lanthanum titanium oxide (La₂Ti₄O₁₁) in P2₁, No. 4
functional: ML-DFT-HSE06
predicted Eg (with SOC): 4.38 eV

Fr2 K1 Pu2 Sc1 Se6 in P1̄, No. 2
functional: ML-r2SCAN+rVV10
predicted Eg (with SOC): 0.48 eV

protactinium pentoxide (Pa₂O₅) in P4/nmm, No. 129
functional: ML-DFT-HSE06
predicted Eg (with SOC): 3.97 eV

Pt7 Sb3 in C2/m, No. 12
functional: ML-DFT-r2SCAN
predicted Eg (with SOC): 0.00 eV

Al1 Ba4 O8 Sb1 in Cmmm, No. 65
functional: ML-DFT-HSE06
predicted Eg (with SOC): 4.43 eV

Mg-Co-Ag-W compound Mg₃CoAg₇W in P4/mmm, No. 123
functional: ML-DFT-r2SCAN
predicted Eg (with SOC): 0.00 eV

Ba15Ti16PbO48 in R3
functional: ML-DFT-HSE06
predicted Eg (with SOC): 3.35 eV

silver gold germanide (AgAu₄Ge) in Amm2, No. 38
functional: ML-DFT-r2SCAN
predicted Eg (with SOC): 0.00 eV

TlSr2ReN4 in P21/m
functional: ML-DFT-r2SCAN
predicted Eg (with SOC): 2.27 eV

Ti2InSn in P4/mmm
functional: ML-DFT-r2SCAN
predicted Eg (with SOC): 0.00 eV

Ca-Pd-Au compound CaPd₂Au₄ in I4/mmm, No. 139
functional: ML-DFT-r2SCAN
predicted Eg (with SOC): 0.00 eV

scandium zinc carbide (Sc₂ZnC) in R3̄m, No. 166
functional: ML-DFT-r2SCAN
predicted Eg (with SOC): 0.00 eV

Ba1 Ge3 O10 Y2 in P2₁/m, No. 11
functional: ML-DFT-HSE06
predicted Eg (with SOC): 5.57 eV

Cu1 Rh2 S5 Si1 in C2/m, No. 12
functional: ML-DFT-HSE06
predicted Eg (with SOC): 0.85 eV

Al3Co2RhZn3 in P-62m
functional: ML-DFT-r2SCAN
predicted Eg (with SOC): 0.00 eV

Lu3AlTe4 in Cmmm
functional: ML-DFT-HSE06
predicted Eg (with SOC): 0.00 eV

MgPd6Si4 in P-6m2
functional: ML-DFT-r2SCAN
predicted Eg (with SOC): 0.00 eV

copper indium aluminum selenide (Cu₂InAlSe₄) in P1, No. 1
functional: ML-HSE06+D3
predicted Eg (with SOC): 1.48 eV

Sr5As2OSe in P4/mmm
functional: ML-DFT-HSE06
predicted Eg (with SOC): 1.68 eV

Co-W-Al compound Co₁₂WAl₃ in Pmmm, No. 47
functional: ML-DFT-r2SCAN
predicted Eg (with SOC): 0.00 eV

NiGa2Se4 in P1
functional: ML-r2SCAN+rVV10
predicted Eg (with SOC): 0.66 eV

Co16 Cu7 Mg8 P32 Rh1 in P4̄, No. 81
functional: ML-HSEsol
predicted Eg (with SOC): 0.07 eV

rubidium thallium fluoride (Rb₆TlF₁₂) in R3̄, No. 148
functional: ML-DFT-r2SCAN
predicted Eg (with SOC): 1.09 eV

copper titanate (CuTiO₃) in R3̄, No. 148
functional: ML-DFT-HSE06
predicted Eg (with SOC): 3.51 eV